Estimates for ideal, clean interfaces

I41/amd WB(001) on Im-3m Ta(100) / surrogate r²SCAN+rVV10 / work of separation: 5 J/m^2
BaSnO3(100)/YPO4(110) junction / surrogate r²SCAN+rVV10 / work of separation: 1.2 J/m^2